Neural-network predictions for known or invented materials

At the ML-HSE06+SOC level, the MgSe/InAs0.4375P0.5625 heterojunction on GaAs(001) shows an estimated band gap of MgSe of 3.26 eV. At the ML-HSE06+SOC level, the In0.8125Ga0.1875As/In0.5Al0.5As0.25P0.75 heterojunction on InP(001) shows an estimated band gap of In0.8125Ga0.1875As of 0.419 eV. According to ML-HSE06+SOC, In0.25Ga0.75As0.1875Sb0.8125/InP on InP(001) has an estimated band gap of In0.25Ga0.75As0.1875Sb0.8125 of 0.415 eV. According to ML-HSE06+SOC, In0.0625Al0.0625Ga0.875N/AlN on ZnO(10−10) has an estimated band gap of In0.0625Al0.0625Ga0.875N of 3.03 eV.